ML estimates for real and hypothetical materials (not calculations):

We ran ML-GW (G0W0 from r2SCAN) on hexagonal Ba₃Zr₃O₆(BiO₃)₂ [P-62m, hexagonal] and found that its estimated lowest direct bandgap including spin-orbit interaction is 3.94 eV.
We ran ML-r2SCAN+rVV10 on monoclinic KAgHfPo₃ [P2₁/m, monoclinic] and found that its estimated lowest direct bandgap including spin-orbit interaction is 0.10 eV.
When orthorhombic Ti₃Ge₇O₂₀ [Cmmm, orthorhombic] is calculated with ML-HSE06, the estimated lowest direct bandgap including spin-orbit interaction is 3.63 eV.
We ran ML-HSE06 on orthorhombic CaSnSeTe [Pmm2, orthorhombic] and found that its estimated lowest direct bandgap including spin-orbit interaction is 0.35 eV.
We ran ML-r2SCAN+rVV10 on Rb2LaCl5 [Cmcm] and found that its estimated lowest direct bandgap including spin-orbit interaction is 4.69 eV.
When triclinic Ra₄Na₆Sr₂U₃Se₁₂O₆ [P-1, triclinic] is calculated with ML-r2SCAN, the estimated lowest direct bandgap including spin-orbit interaction is 0.83 eV.
We ran ML-HSE06 on NaAu3Te2 [R-3m] and found that its estimated lowest direct bandgap including spin-orbit interaction is 1.17 eV.
We ran ML-HSE06 on monoclinic LaSeO₄ [Cc, monoclinic] and found that its estimated lowest direct bandgap including spin-orbit interaction is 5.39 eV.
We ran ML-HSE06 on tetragonal AgNaPb₂F₆ [I-4, tetragonal] and found that its estimated lowest direct bandgap including spin-orbit interaction is 4.68 eV.
When Zr2WO4(PO4)2 [Pbcn] is calculated with ML-r2SCAN, the estimated lowest direct bandgap including spin-orbit interaction is 4.23 eV.
When monoclinic NaAgMgF₄ [C2/m, monoclinic] is calculated with ML-r2SCAN, the estimated lowest direct bandgap including spin-orbit interaction is 2.75 eV.
We ran ML-r2SCAN+rVV10 on orthorhombic LiCeBiS₄ [Imma, orthorhombic] and found that its estimated lowest direct bandgap including spin-orbit interaction is 0.71 eV.